Formula; Symmetry; Theory; Bulk modulus B_0 [GPa]
CsHfSc2Te2; P4/mmm, #123; ML-GGA-PBEsol; 46.6
Fe3InTa4; Pnma, #62; ML-GGA-PBEsol; 202
CsKMgCo2PdF12; P-1; ML-r²SCAN+U+rVV10; 48.5
AlB3Sc2; P1, #1; ML-r²SCAN+rVV10; 146
vanadium diantimonide; P6_3/mmc, #194; ML-r²SCAN+D4; 74
lithium hexaboride; P6/mmm, #191; ML-r²SCAN+rVV10; 148
Ba4Si5Zn3; P-6m2, #187; ML-r²SCAN; 50.7
Bi2FeW; P3m1, #156; ML-r²SCAN+rVV10; 47.8